Machine-learning estimates, not calculations

monoclinic HfO2, vacancy–Be complex (V_Hf–Be_Hf)
functional: estimated HSE06 hybrid DFT
binding energy (positive if they attract) (between neutral defects): 1.62 eV